Approximate values from a learned model for materials that may not exist (not simulated directly).

LaAsSe3 [#62]
functional: ML-r²SCAN and r²SCAN+rVV10
electronic part of the relative permittivity (εel): 12.8

ZnBeGe2N4 [Pc]
functional: ML-r2SCAN meta-GGA
ε∞ (r2SCAN): 5.23

KSmO2 [#166]
functional: ML-r²SCAN and r²SCAN+rVV10
electronic part of the relative permittivity (εel): 3.47

Cu2GaO2(LaO3) [#2]
functional: ML-r²SCAN+U and HSE06
electronic part of the relative permittivity (εel): 4.30

AgZn3(CO3)4 [#5]
functional: ML-HSE06 hybrid DFT
electronic part of the relative permittivity (εel): 4.20

Cs2SrBe4V4As2O21 [#2]
functional: ML-HSE06 hybrid DFT
electronic part of the relative permittivity (εel): 2.93

scandium oxyorthosilicate [#14]
functional: ML-PBEsol+U
electronic part of the relative permittivity (εel): 4.01

La6Lu2SiS14 [#143]
functional: ML-r2SCAN meta-GGA
electronic part of the relative permittivity (εel): 6.41

C17H19MnO2 [#88]
functional: ML-r2SCAN meta-GGA
ε∞ (r2SCAN): 2.71

BeZnSe2 [#8]
functional: ML-HSE06 hybrid DFT
electronic part of the relative permittivity (εel): 5.79

RbMgCoF6 [#163]
functional: ML-HSE06 hybrid DFT
electronic part of the relative permittivity (εel): 2.02

HgBeS2 [#33]
functional: ML-HSE06 hybrid DFT
electronic part of the relative permittivity (εel): 6.14